Q: What does ML-r²SCAN+U give for gadolinium manganese cadmium oxide (GdMnCd$_2$O$_6$) (space group I$\bar{4}$2m)?
A: The degree of transport spin polarisation is 98 %.

Q: What does ML-r2SCAN give for V17Fe12Ge12C3 (space group R-3m)?
A: The degree of transport spin polarisation is -1 %.

Task: estimate the ML-r2SCAN result for AlVIr2 (space group P4/mmm).
Answer: degree of transport spin polarisation -4 %

Task: estimate the ML-r2SCAN result for Co2Ir9Pt (space group P4/mmm).
Answer: degree of transport spin polarisation -4 %

Task: estimate the ML-r²SCAN+rVV10 result for Ba8RuZn2 (space group C2/m).
Answer: degree of transport spin polarisation 1 %

Q: What does ML-r2SCAN give for Mn$_4$Bi$_3$As$_2$Ir$_4$F (space group I4/mcm)?
A: The degree of transport spin polarisation is 22 %.

Task: estimate the ML-r2SCAN result for Mn5Co8Mo5Pd18 (space group P4bm).
Answer: degree of transport spin polarisation 16 %

Q: What does ML-r2SCAN give for LuNi (space group Pm-3m)?
A: The degree of transport spin polarisation is 18 %.